# Predictions of a model fitted to DFT for possibly hypothetical materials

[ML-r²SCAN] orthorhombic Ca2MgFeAg3Sn4Ir (Amm2): ω_p = 2.92 eV
[ML-r²SCAN, quasi-harmonic to first order] triclinic Mg2TiNbO5N (P1): α_V/3 at 300 K (r2SCAN) = 7.8 10⁻⁶/K
[ML-HSE06 with spin–orbit coupling] In0.5625Ga0.4375As0.0625Sb0.9375/InxAl1−xSb (x = 0.0625) heterojunction on a (001) In0.125Al0.875Sb substrate (remark: this method failed a lab check): CBM of In0.0625Al0.9375Sb relative to In0.5625Ga0.4375As0.0625Sb0.9375 = 0.81 eV
[ML-RPBE] orthorhombic Sn2Pt3 (Fdd2), (111) surface: energy of hydrogen adsorption with the revised Perdew–Burke–Ernzerhof (RPBE) functional = -0.27 eV
[ML-HSE06] monoclinic Sc8Ga3Bi21S48 (C2/c): estimated E_g = 2.01 eV
[ML-r²SCAN] hexagonal Hf2ZrTiNiAs2C (P63/mcm): bulk elastic modulus = 167 GPa
[ML-r²SCAN] LaIn3S6 (P21/m): effective mass of electrons = 0.31 m0
[ML-r²SCAN] tetragonal HfTiO4 (P-421m), (100) surface, from the bulk band edges: ionization potential = 7.81 eV